Cr3N5O10P3PbZn2 [P-1] by ML-r2SCAN+U -> hole mass 6.4 m_e
Cl6K3Na2Si [C2/m] by ML-r2SCAN+rVV10 -> hole mass 6.8 m_e